# Properties predicted by machine learning for materials that may not exist (not first-principles results)

Formula; Symmetry; Case; Theory; Remark; Result
amorphous Mg2Y2S5 on monolayer MoSe2; -; -; ML-r²SCAN with hybrid band edges; "a learned potential made the glass; this method failed a lab check"; CBO (barrier for electrons) 1.85 eV
InAs0.1875P0.4375Sb0.375/Al0.25Ga0.75As0.1875Sb0.8125 heterojunction on a (001) In0.75Al0.25As substrate; -; -; ML-HSE06 + spin-orbit coupling; this method failed a lab check; ΔEc (second layer relative to the first layer) 0.65 eV
TlGeF3; P1; -; ML-TASK; -; predicted bandgap energy 4.72 eV
amorphous Al82Ba18 oxynitride with 57% N; -; -; ML-r²SCAN+rVV10; a learned potential made the glass; per-atom formation energy -2.09 eV atom⁻¹
WSeS; R3m; -; ML-vdW-DF3-opt2; -; heat of formation -0.71 eV atom⁻¹
Zr2MgSb2; Pmmn; (001) facet; ML-RPBE; -; *OH adsorption energy ΔE from RPBE -1.12 eV
SnFe5P6Cl6O18; P63/mcm; -; ML-r²SCAN+U; -; predicted bandgap energy 3.24 eV
Zn; Fm-3m; dilute Sn solute; ML-r2SCAN meta-GGA; -; solution energy relative to the elemental solute 0.84 eV